Estimates, from a fitted model

# ML-estimated bandgap [eV]; ML-estimated volume per atom [Å³]
KAgZrS3: 1.88 23
CuInSiSe4: 1.95 24
Al0.72B0.28N: 5.97 9.4
TiSn4S8: 0.98 23
Sb0.18TeTl0.82: 0.41 33
Bi0.042Sb0.798Ir0.9Se: 0.93 19.7
PbMo2K2S2O13: 3.24 14.9
lead iron niobium oxide PbFe0.34Nb0.66O3: 1.82 13.4
orthorhombic potassium sodium cobalt oxide K0.01Na0.49CoO2 [Pmmn, orthorhombic]: 1.06 10.9
rubidium iron bromide RbFeBr4: 2.11 34
Ca3WBr6O2: 1.91 25
Zn0.7Mg0.3WO4: 3.89 11.2
RbCdIn3O6: 2.77 14.2
gadolinium holmium hafnium oxide Gd1.5Ho0.5Hf2O7: 5.15 13.3
LaAgGeS4: 2.85 23
Cs2SeI6: 1.30 43